Output of a DFT surrogate (not first-principles results).

Q: What does ML-r2SCAN+rVV10 with HSE06 band edges give for the post-perovskite CaPtO$_3$ (110)/cubic CaS (100) interface?
A: The valence offset (film less substrate) is 0.1 eV.